{"formula": "K2UO4 (potassium uranate)", "sg": "I4/mmm, no. 139", "xc": "ML-r²SCAN", "high-frequency dielectric constant": 3.5}